Surrogate-model predictions (not simulated directly)

Calculations on NaLa3Pt2 (space group Pmc21) with ML-r2SCAN yield an imaginary part of the dielectric constant due to interband transitions at 3 eV of 6.71. Calculations on InB$_{4}$Sb$_{5}$ (space group R3m) (at a temperature of 300 K) with ML-r2SCAN+rVV10 yield a frequency ω at which the normalized cumulative κ$_{L}$ reaches 50% of 61.9 cm-1. With ML-r2SCAN, we obtain for SrMgSb2O7 (space group P-1) a wavenumber ν̃ of the most intense IR line of 532 cm-1. With ML-r2SCAN, we obtain for Sr2SnO4 (space group P-1) a zero-point energy of 54.0 meV per atom. With ML-r2SCAN+rVV10, we obtain for a film of Fe(110) on rock salt-structured CaO(001) a separation between the metal and substrate slabs of 2.50 Å. Calculations on Li$_{4}$U$_{18}$In$_{3}$Bi$_{6}$ (space group Pbcn) with ML-r2SCAN yield an average sound speed v$_{avg}$ of 1.96 km s⁻¹. With ML-r2SCAN, we obtain for Sc$_{3}$AgSSe$_{7}$ (space group P6$_{3}$) a Poisson's ratio (μ) of 0.315. With ML-r2SCAN, we obtain for Y$_{2}$Pt$_{3}$Ge$_{2}$ (space group C2/m) a reflectance at a wavelength of 633 nm of 50.0 %.